Estimates, from a fitted model

For each compound: ML-estimated thermal conductivity [W/(m K)]; ML-estimated mean atomic volume [Å³]; ML-estimated melting point T_m [K]; ML-estimated highest phonon frequency [cm⁻¹]; ML-estimated Debye temperature [K]
Cs<sub>4</sub>Au<sub>6</sub>O<sub>5</sub>: 0.98 25.8 1000 596 117
LiY<sub>0.6</sub>Lu<sub>0.4</sub>F<sub>4</sub>: 4.26 11.81 1100 486 395
Cu<sub>0.75</sub>Ag<sub>0.2</sub>Si<sub>0.2</sub>In<sub>0.8</sub>Te<sub>2</sub>: 1.20 29.5 990 328 189
Ge1.95Cu0.05S2.95: 2.43 23.2 830 422 222
Tb2ZnSe4: 1.75 26.6 1600 233 223
ZrHfP (space group F-43m): 17.3 18.47 2400 353 326
Ni<sub>4</sub>GdB<sub>3</sub>O<sub>10</sub>: 4.18 9.66 1700 1279 566
K2Cd(SiSe3)2: 0.72 28.2 950 481 178
Ca<sub>3.92</sub>Sr<sub>0.08</sub>YbLa<sub>3</sub>O<sub>10</sub>: 2.16 15.06 2300 641 426
Cs<sub>3</sub>Ce<sub>4</sub>Gd<sub>3</sub>Mo<sub>6</sub>O<sub>30</sub>: 1.87 16.04 1600 911 297
NiW3Se7S2: 3.66 20.7 1200 430 212
Sm3Rh5O12: 5.5 11.94 2000 653 435
Cu<sub>3</sub>S<sub>3.71</sub>Se<sub>0.29</sub>P: 1.79 17.85 1100 504 334
ZnCu<sub>2</sub>S<sub>2</sub> (space group I4/mmm): 1.21 16.07 1300 341 285
SrTi<sub>0.96</sub>Zr<sub>0.04</sub>O<sub>3</sub>: 8.0 11.94 2300 635 513
RbSmCdS<sub>3</sub>: 1.26 27.3 1400 300 213
KYbBi: 1.34 36.8 1300 138 141
CsEuF<sub>4</sub>: 1.95 18.80 1200 415 221
As<sub>0.91</sub>Pt<sub>1.09</sub>: 13.1 17.16 1200 240 210
BiCs3S3: 0.479 37.5 980 306 126
KZnBi: 2.11 32.1 910 171 171
Fe<sub>4</sub>CuP<sub>12</sub> (space group Im-3): 12.4 13.54 1400 502 664
titanium monochloride: 4.07 19.16 1200 328 301
Cs<sub>6</sub>GaP<sub>3</sub>: 0.53 37.9 870 329 130